Estimates for ideal, clean interfaces

At the estimated r2SCAN+rVV10 level, rhombohedral Ni3C(01-12)/orthorhombic CaTi2O4(010) shows a separation work of 2.6 J/m2.